Surrogate-model predictions

{"compound": "P4/mmm TaRu(110) on P63/mmc Ti3AlC2(0001)", "method": "estimated r²SCAN+rVV10", "interfacial work of separation [J m-2]": 5}
{"compound": "Fm-3m Pb(100) on I-42d ZnSnSb2(110)", "method": "estimated r²SCAN+rVV10", "remark": "this method failed a lab check: work of separation", "interfacial work of separation [J m-2]": 0.73}